Read every value below as a machine-learned estimate of what the stated method would give, not as a calculation or measurement. Some random noise has been added.

For tin on a host lattice site at the boundary between Si(111) and a film of Sn (white tin) (remark: an idealized interface), we find the ML-predicted r²SCAN best-site segregation energy (interface minus semiconductor interior) to be -0.60 eV.
The short answer is that the ML-predicted r²SCAN interfacial dopant segregation energy for hafnium at an interstitial site located at the Ge(001)/NbPtSi boundary (remark: an idealized interface) is -3.5 eV.
Q: What is the ML-predicted r²SCAN segregation energy for the Li_i defect at the boundary between Si(111) and a film of CrGe (FeSi type) (remark: an idealized interface)? A: -0.8 eV.
The ML-predicted r²SCAN best-site segregation energy for the VSi₂/Ge(111) interface with an extra manganese atom between lattice sites (remark: an idealized interface) is about -3.72 eV.
ML-predicted r²SCAN puts the segregation energy (final minus initial energy as the dopant leaves the semiconductor interior for the best interface site) for magnesium on the Si sublattice at the plane of contact between NiGe and Si(111) (remark: an idealized interface) at about -2.6 eV.
The ML-predicted r²SCAN data give the segregation energy per atom (most stable interface position minus a position inside the semiconductor) for one germanium atom in place of a host Si atom at the interface of Si(110) with an overlayer of Mo₃Si (A15) (remark: an idealized interface) as 0.2 eV.
The ML-predicted r²SCAN segregation energy (negative when the best interface site is more stable than a site inside the semiconductor) for antimony at a site normally held by Si in the interfacial region of NbC (rock salt)/Si(001) (remark: an idealized interface) is -0.42 eV.
The ML-predicted r²SCAN value of the solute segregation energy (energy with the dopant at its preferred interface site less that with it in the semiconductor) for substitutional nitrogen on the Si site at an interface site in the Sr (fcc)/Si(110) stack (remark: an idealized interface) is -3.8 eV.
